Machine-learning estimates, not calculations

When a PtTe2(0001)/Ba3Nb2O8(0001) junction is calculated with ML-r2SCAN+rVV10 (remark: this method failed a lab check: work of separation), the work of separation is 0.3 J/m².